These calculated values have been blurred a little, so none is exact

{"compound": "cubic BN", "system": "Br on interstitial sites carrying total charge +1", "method": "approximate r2SCAN", "kinetic barrier to long-range diffusion (in all three dimensions) [eV]": 5.56}
{"compound": "sapphire (Al2O3)", "system": "Hf on Al's site next to Mg on Al's site", "method": "approximate HSE06", "transition level above valence band (-1/-2) [eV]": 7.64}
{"compound": "monoclinic ZrO2", "system": "V_O vacancy next to a H_i interstitial", "method": "approximate HSE06", "energy lowering upon pairing, v_O(0) + H_i(-1) → v_O–H_i(-1) [eV]": 0.21}
{"compound": "α-quartz SiO2", "system": "first-neighbour pair formed by substitutional C on the O site and one N atom in place of a host O atom", "method": "approximate HSE06", "neutral binding energy [eV]": 2.78}
{"compound": "Al", "space_group": "Fm-3m", "system": "vanadium migration by the vacancy mechanism, fcc, on Al's site, paired with a vacancy of Al", "method": "approximate DFT-r2SCAN", "migration barrier (in all three dimensions) [eV]": 1.72}
{"compound": "wurtzite AlN", "system": "Hf_Al-H_i complex", "method": "approximate HSE06", "energy gain upon Hf_Al(+1) + H_i(-1) → Hf_Al–H_i(0) [eV]": 1.24}
{"compound": "monoclinic HfO2", "system": "first-neighbour pair formed by substitutional Mg on the Hf site and the N_O substitutional defect", "method": "approximate HSE06", "remark": "the host may rearrange around Mg_Hf–N_O(+5); Mg_Hf–N_O(+5) may not be converged; Mg_Hf–N_O(+3) has rearranged away from the named sites", "energy of the +5/+3 transition above the valence band top [eV]": 0.56}
{"compound": "hexagonal La2O3", "system": "Mn interstitial [+3], unpaired electrons: 4", "method": "approximate r2SCAN", "remark": "The lowest form's or the saddle's largest moves, in the smaller cell and then in HSE06, add up to over 0.8 Å, so HSE06's value is less sure", "energy barrier for diffusion (excluding formation) (within the (0 0 1) plane) [eV]": 0.9}